Approximate values from a learned model for possibly hypothetical materials (not calculations).

Q: What does ML-r2SCAN+rVV10 with HSE06 band edges give for F-43m AlP(100) on P-43m Cu3NbS4(100)?
A: The valence offset (film less substrate) is 1.29 eV.

Q: What does ML-r2SCAN+rVV10 with HSE06 band edges give for the Na2PtO2(001)/Cu3TaS4(110) heterointerface?
A: The valence offset (film less substrate) is 0.80 eV.

Task: estimate the ML-r2SCAN+rVV10 with HSE06 band edges result for the PbTe(110)/AgLaOS(001) heterointerface, fit 2.
Answer: valence offset (film less substrate) 0.18 eV

Q: What does ML-r2SCAN+rVV10 with HSE06 band edges give for the InGaAs2(100) [zincblende (110)]/Sr3V2O8(0001) heterointerface?
A: The valence offset (film less substrate) is 2.64 eV.

Q: What does ML-r2SCAN+rVV10 with HSE06 band edges give for the LiCoO2(0001)/TiO2(101) [P42/mnm] heterointerface?
A: The valence offset (film less substrate) is 1.41 eV.

Q: What does ML-r2SCAN+rVV10 with HSE06 band edges give for the tetragonal BaTiO3(100)/RbLaS2(10-14) heterointerface?
A: The valence offset (film less substrate) is -1.45 eV.

Q: What does ML-r2SCAN+rVV10 with HSE06 band edges give for P4mm PbTiO3(100) on Ia-3 Y2O3(110), fit 2?
A: The valence offset (film less substrate) is 1.16 eV.

Task: estimate the ML-r2SCAN+rVV10 with HSE06 band edges result for the MgB7(010)/Sb2Te3(0001) heterointerface.
Answer: valence offset (film less substrate) -0.61 eV

Q: What does ML-r2SCAN+rVV10 with HSE06 band edges give for I4/mmm Ba2SnO4(001) on R-3 CaSnF6(11-20)?
A: The valence offset (film less substrate) is 5.26 eV.

Q: What does ML-r2SCAN+rVV10 with HSE06 band edges give for the triclinic HfZrO4(001) [baddeleyite (001)]/BaSiN2(010) heterointerface?
A: The valence offset (film less substrate) is -4.58 eV.

Task: estimate the ML-r2SCAN+rVV10 with HSE06 band edges result for the Te2O5(001)/Y3Al5O12(110) heterointerface.
Answer: valence offset (film less substrate) -0.18 eV

Q: What does ML-r2SCAN+rVV10 with HSE06 band edges give for the monoclinic BiVO4(010)/ilmenite-type CaSnO3(01-12) heterointerface?
A: The valence offset (film less substrate) is 0.85 eV.

Task: estimate the ML-r2SCAN+rVV10 with HSE06 band edges result for the Ca5P3O12F(0001)/Ta2O5(100) heterointerface.
Answer: valence offset (film less substrate) -0.01 eV

Q: What does ML-r2SCAN+rVV10 with HSE06 band edges give for the CaIn2P2(0001)/ZnTe(111)A heterointerface, fit 3?
A: The valence offset (film less substrate) is 0.81 eV.

Task: estimate the ML-r2SCAN+rVV10 with HSE06 band edges result for the CeO2(110)/Pr2O2S(0001) heterointerface (remark: 4f levels left out).
Answer: valence offset (film less substrate) -1.20 eV

Task: estimate the ML-r2SCAN+rVV10 with HSE06 band edges result for Pmmn CrSBr(001) on Ima2 Ca2Al2O5(110).
Answer: valence offset (film less substrate) -0.97 eV

Task: estimate the ML-r2SCAN+rVV10 with HSE06 band edges result for the MgI2(0001)/SnO2(100) heterointerface.
Answer: valence offset (film less substrate) 2.28 eV

Task: estimate the ML-r2SCAN+rVV10 with HSE06 band edges result for the PrSF(001)/SrSi6N8(010) heterointerface (remark: 4f levels left out).
Answer: valence offset (film less substrate) -0.44 eV

Q: What does ML-r2SCAN+rVV10 with HSE06 band edges give for the CaTa4O11(10-12)/ZnO(10-10) heterointerface?
A: The valence offset (film less substrate) is -0.64 eV.

Task: estimate the ML-r2SCAN+rVV10 with HSE06 band edges result for the SrTe(100)/B(10-11) heterointerface.
Answer: valence offset (film less substrate) -1.10 eV

Task: estimate the ML-r2SCAN+rVV10 with HSE06 band edges result for Fm-3m PbS(111) on Cmcm BaZnOS(001).
Answer: valence offset (film less substrate) 1.04 eV

Task: estimate the ML-r2SCAN+rVV10 with HSE06 band edges result for the BaGeO3(001)/CuInSe2(101) heterointerface.
Answer: valence offset (film less substrate) -2.68 eV

Task: estimate the ML-r2SCAN+rVV10 with HSE06 band edges result for P42/mnm MgH2(110) on P42/ncm AuI(001).
Answer: valence offset (film less substrate) -2.18 eV

Q: What does ML-r2SCAN+rVV10 with HSE06 band edges give for the NdRhO3(001)/AlInP2(100) [zincblende (110)] heterointerface (remark: 4f levels left out)?
A: The valence offset (film less substrate) is -0.66 eV.

Task: estimate the ML-r2SCAN+rVV10 with HSE06 band edges result for the CaF2(110)/PbTi3O7(001) heterointerface.
Answer: valence offset (film less substrate) -3.34 eV

Q: What does ML-r2SCAN+rVV10 with HSE06 band edges give for the GaP(110)/ZnAl2O4(110) heterointerface, fit 2?
A: The valence offset (film less substrate) is 2.97 eV.

Q: What does ML-r2SCAN+rVV10 with HSE06 band edges give for the ZnAl2O4(111)/SrMg2Sb2(0001) heterointerface?
A: The valence offset (film less substrate) is -3.69 eV.

Task: estimate the ML-r2SCAN+rVV10 with HSE06 band edges result for P4mm BaTiO3(100) on Pnma BaCeO3(010).
Answer: valence offset (film less substrate) 0.03 eV

Task: estimate the ML-r2SCAN+rVV10 with HSE06 band edges result for the BaMg2Sb2(0001)/MgO(100) heterointerface.
Answer: valence offset (film less substrate) 3.39 eV

Q: What does ML-r2SCAN+rVV10 with HSE06 band edges give for the PdSe(100)/RuGa2(010) heterointerface?
A: The valence offset (film less substrate) is -0.87 eV.

Q: What does ML-r2SCAN+rVV10 with HSE06 band edges give for the Mg2Si(111)/rhombohedral MoS2(0001) heterointerface?
A: The valence offset (film less substrate) is 0.96 eV.

Task: estimate the ML-r2SCAN+rVV10 with HSE06 band edges result for P-3m1 Pr2O2S(01-11) on F-43m ZrCoBi(100) (remark: 4f levels left out).
Answer: valence offset (film less substrate) -2.22 eV